Estimated by a model fitted to DFT

With ML-r²SCAN+rVV10, we obtain for orthorhombic AlInN2(100) [wurtzite (11-20)] with a hexagonal MoS2(0001) overlayer a separation work of 0.46 J/m2. Calculations on Al(001) on Sr-ended SrHfO3(101) (orthorhombic perovskite structure) with ML-r²SCAN+rVV10 (remark: this method failed a lab check: a work of adhesion's change between two substrates) yield an ideal work of separation (W_sep) of 1.08 J/m2. Calculations on tetragonal CoPt(100) with a cubic MgAg(100) overlayer with ML-r²SCAN+rVV10 yield a separation work of 3.39 J/m2. With ML-r²SCAN+rVV10, we obtain for orthorhombic Ti3B4(001) with a cubic VH2(111) overlayer a separation work of 2.94 J/m2. With ML-r²SCAN+rVV10, we obtain for cubic ZnS(100) with a cubic ZrB12(100) overlayer (remark: this method failed a lab check: work of separation) a separation work of 1.79 J/m2. With ML-r²SCAN+rVV10, we obtain for cubic ScPt(110) with a tetragonal Pt2Si(112) overlayer a separation work of 3.3 J/m2. Calculations on monoclinic PrNbO4(22-1) with a tetragonal Sr4P2O(110) overlayer with ML-r²SCAN+rVV10 yield a separation work of 0.72 J/m2. With ML-r²SCAN+rVV10, we obtain for cubic BeSe(110) with a cubic KF(100) overlayer a separation work of 0.23 J/m2. With ML-r²SCAN+rVV10, we obtain for I4/mcm Ta2Si(101) on Fm-3m HfN(100) a separation work of 3.2 J/m2. With ML-r²SCAN+rVV10, we obtain for cubic LuNiSb(100) with a cubic SnF3(100) overlayer a separation work of 1.01 J/m2. Calculations on cubic CdS(100) with a tetragonal TiGa3(001) overlayer with ML-r²SCAN+rVV10 (remark: this method failed a lab check: work of separation) yield a separation work of 1.78 J/m2. Calculations on cubic Nb(110) with a hexagonal Ru7B3(11-20) overlayer with ML-r²SCAN+rVV10 yield a separation work of 5.9 J/m2. Calculations on hexagonal LaCu2(0001) with a hexagonal YCu5(0001) overlayer with ML-r²SCAN+rVV10 yield a separation work of 3 J/m2. With ML-r²SCAN+rVV10, we obtain for a film of Cr(110) on RuO2(110) (remark: this method has passed no lab check, and failed one on pairs that react) an ideal work of separation (W_sep) of 4.23 J/m2. Calculations on P6/mmm YCu5(10-10) on P63/mmc Hf(10-10) with ML-r²SCAN+rVV10 yield a separation work of 3.8 J/m2. With ML-r²SCAN+rVV10, we obtain for tetragonal BaO2(110) with a hexagonal Re(10-11) overlayer (remark: this method failed a lab check: work of separation) a separation work of 1.62 J/m2. Calculations on rhombohedral Ti2O3(11-20) with a tetragonal MoSi2(101) overlayer with ML-r²SCAN+rVV10 yield a separation work of 1.7 J/m2. Calculations on cubic Cu3NbSe4(100) with a tetragonal Cu2CdGeSe4(001) overlayer with ML-r²SCAN+rVV10 yield a separation work of 0.73 J/m2. With ML-r²SCAN+rVV10, we obtain for R-3m PtCoO2(01-12) on Fm-3m LaP(100) (remark: this method failed a lab check: work of separation) a separation work of 1.7 J/m2. With ML-r²SCAN+rVV10, we obtain for hexagonal Ti5Si3(10-10) with an orthorhombic CrB(010) overlayer a separation work of 5.23 J/m2. With ML-r²SCAN+rVV10, we obtain for tetragonal CoPt(101) with a cubic TaIr3(111) overlayer a separation work of 4.96 J/m2. With ML-r²SCAN+rVV10, we obtain for rhombohedral Sb2Te2Se(0001) with a tetragonal Ti2N(210) overlayer (remark: this method failed a lab check: work of separation) a separation work of 2.39 J/m2. With ML-r²SCAN+rVV10, we obtain for P63/mmc TaS2(0001) on Fm-3m Rb2TeCl6(111) (remark: this method failed a lab check: work of separation) a separation work of 0.22 J/m2. Calculations on a film of Al(111) on PbWO4(101) with ML-r²SCAN+rVV10 (remark: this method failed a lab check: a work of adhesion's change between two substrates) yield an ideal work of separation (W_sep) of 0.72 J/m2. Calculations on Cmcm Pd3S(110) on I4/mmm Mn2Au(103) with ML-r²SCAN+rVV10 yield a separation work of 2.83 J/m2. Calculations on cubic ZrW2(100) with a cubic TiC(100) overlayer with ML-r²SCAN+rVV10 yield a separation work of 3.49 J/m2. With ML-r²SCAN+rVV10, we obtain for orthorhombic LaAsTe(001) with a cubic TaIr3(100) overlayer (remark: this method failed a lab check: work of separation) a separation work of 2.28 J/m2. With ML-r²SCAN+rVV10, we obtain for tetragonal YPO4(100) with a trigonal CaO2H2(0001) overlayer a separation work of 0.53 J/m2. Calculations on hexagonal Hf5Ge3(10-10) with a tetragonal TiH2(112) overlayer with ML-r²SCAN+rVV10 yield a separation work of 3.57 J/m2. With ML-r²SCAN+rVV10, we obtain for P-6m2 WC(11-20) on Fm-3m KF(100) (remark: this method failed a lab check: work of separation) a separation work of 0.51 J/m2. With ML-r²SCAN+rVV10, we obtain for orthorhombic YScO3(100) with a tetragonal Ni2B(101) overlayer (remark: this method failed a lab check: work of separation) a separation work of 1.8 J/m2. Calculations on R-3c AlF3(10-11) on F-43m AlSb(111)B with ML-r²SCAN+rVV10 yield a separation work of 0.36 J/m2.